Output of a DFT surrogate for real and hypothetical materials (not calculations)

With ML-HSE06, we obtain for the (101) face of monoclinic Ba₂Cu₃VO₆ (space group C2/c, #15) (from the bulk band edges) a valence band maximum below the vacuum level of 5.0 eV. Calculations on the (11-21) surface of K2LiFeH6 (space group P-3m1) (from the bulk band edges) with ML-HSE06 yield a valence band maximum below the vacuum level of 4.5 eV. Calculations on the (010) surface of Rb3K2IO6 (space group C2/m) (from the bulk band edges) with ML-r²SCAN yield a valence band maximum below the vacuum level of 3.3 eV. With ML-HSE06, we obtain for the (100) face of orthorhombic Mg₂CdTeO₂ (space group Cmc2₁, #36) (from the bulk band edges) a valence band maximum below the vacuum level of 5.9 eV. With ML-r2SCAN+U, we obtain for the (010) face of orthorhombic VLaO₄ (space group Cmmm, #65) (from the bulk band edges) a valence band maximum below the vacuum level of 6.9 eV. With ML-HSE06, we obtain for the (111) face of monoclinic SbFeO₄ (space group C2/m, #12) (from the bulk band edges) a valence band maximum below the vacuum level of 8.3 eV. With ML-r2SCAN+U, we obtain for the (110) surface of Sr2YTi6Mn5FeO27 (space group C2/c) (from the bulk band edges) a valence band maximum below the vacuum level of 6.3 eV. Calculations on the (112̄) face of monoclinic Pr(SO₄)Br (space group P2₁/c, #14) (from the bulk band edges) with ML-r²SCAN (remark: 4f levels left out) yield a valence band maximum below the vacuum level of 7.6 eV. With ML-r2SCAN+U, we obtain for the (100) face of triclinic MgV₄O₁₀·4H₂O (space group P1̄, #2) (from the bulk band edges) a valence band maximum below the vacuum level of 6.2 eV. With ML-r²SCAN, we obtain for the (10-2) surface of C5H3BrN2S (space group P21/c) (from the bulk band edges) a valence band maximum below the vacuum level of 5.8 eV. Calculations on the (011̄1) face of trigonal Th₂N₂Se (space group P3̄m1, #164) (from the bulk band edges) with ML-r²SCAN yield a valence band maximum below the vacuum level of 4.7 eV. Calculations on the (116) surface of Zn2Cd4Sn3TeP6Se2 (space group I-4m2) (from the bulk band edges) with ML-HSE06 yield a valence band maximum below the vacuum level of 5.6 eV.